# Learned estimates of DFT results for known or invented materials (not simulated directly)

Crystal, Symmetry, Case, Theory, Remark, Result
GaAs (100) covered by WGe₂, -, -, ML-r2SCAN meta-GGA, -, interface energy 1.3 J/m²
(111) tetragonal RaNi₃Ga₄ surface, "P4/mmm, #123", -, ML-r2SCAN meta-GGA, -, surface energy 0.9 J/m2
Hf2Ge, P63/mmc, (21-30) surface, ML-r2SCAN meta-GGA, -, surface energy 1.8 J/m2
NiSi₂ (111)/PtSe₂ monolayer junction, -, -, ML-r²SCAN+rVV10 with HSE06 band edges, this method failed a lab check, electron barrier 0.8 eV
orthorhombic Dy₄Y₂ThIr₂O₂, "Pmm2, #25", -, ML-r2SCAN meta-GGA, 4f levels left out, estimated band gap 0.0 eV
amorphous Al75Si17Y8 oxide, -, -, ML-r²SCAN+rVV10, a learned potential made the glass, Young's modulus 133 GPa
fcc gallium, -, dilute-limit Sr incorporation, ML-r2SCAN meta-GGA, -, heat of solution from its element 0.2 eV
triclinic Bi₆Mo₃Pd₄Ru₈Pb₃, "P1̄, #2", -, ML-r²SCAN+rVV10, -, estimated band gap 0.0 eV
tetragonal barium orthogermanate, "I4/mmm, #139", O vacancy, ML-r²SCAN with HSE06 band edges, further charges may be stable, transition level above valence band (+1/0) 2.9 eV
Ir2Zn3, I4/mmm, (001) surface, ML-r2SCAN meta-GGA, -, work function 3.6 eV
(110) monoclinic Ba₂CdNpO₆ surface, "P2₁/c, #14", -, ML-r²SCAN+rVV10, -, surface energy 1.1 J/m2
Cmc21 Si2N2O(110) on P-6c2 BaTiSi3O9(0001), -, -, ML-r²SCAN+rVV10, this method failed a lab check, work of separation 2.6 J/m²
"β-AlInₓGa₁₋ₓO₃ (x = 0.25)/β-AlInₓGa₁₋ₓO₃ (x = 0.5) heterojunction, (010) orientation, at the in-plane lattice constant of β-Al₀.₂₅Ga₁.₇₅O₃", -, -, an ML model of a dielectric-dependent hybrid+SOC, this method failed a lab check, electron barrier from the first layer into the second -0.6 eV
"a-Ga₂O₃-GeO₂-TiO₂ (25 mol% GeO₂ and 18.8 mol% TiO₂, balance Ga₂O₃)", -, -, an ML model of a learned potential, -, density 4.2 g/cm³
"β-AlInₓGa₁₋ₓO₃ (x = 0.25)/β-AlₓIn₁₋ₓGaO₃ (x = 0.5) heterojunction, (001) orientation, at the in-plane lattice constant of β-Al₀.₂₅Ga₁.₇₅O₃", -, -, an ML model of a dielectric-dependent hybrid+SOC, this method failed a lab check, hole barrier from the first layer into the second -0.4 eV
monoclinic CaSb₂F₁₂, "C2, #5", -, ML-r²SCAN+rVV10, -, estimated band gap 5.9 eV
(102) tetragonal Sc₂Ti₄In₂MoC₄ surface, "P4/mmm, #123", -, ML-r2SCAN meta-GGA, -, surface energy 1.9 J/m2
ScHf3O, Pm-3m, -, ML-HSE06 hybrid DFT, -, estimated band gap 0.0 eV
tetragonal iron(II) selenide, "P4/nmm, #129", "neutral Se vacancy, selenium chemical potential at its upper limit", ML-r²SCAN+rVV10, -, formation energy 3.4 eV
CaCd2Se3, Cc, -, ML-HSE06 hybrid DFT, -, estimated band gap 2.4 eV
Sc2Tc7N14, C2221, "neutral N vacancy, N-rich", ML-DFT (PBEsol), -, formation energy 0.2 eV
(100) tetragonal Sc₄C₂ON surface, "I4̄m2, #119", -, ML-r2SCAN meta-GGA, -, surface energy 1.3 J/m2
"InₓGa₁₋ₓAs (x = 0.4375)/MgS₁₋ₓTeₓ (x = 0.125) heterojunction, (110) orientation, at the in-plane lattice constant of In₀.₂₅Al₀.₇₅As", -, -, ML-HSE06+SOC, this method failed a lab check, electron barrier from the first layer into the second 0.9 eV
Pt, Fm-3m, dilute Si solute, ML-r2SCAN meta-GGA, -, heat of solution from its element -1.4 eV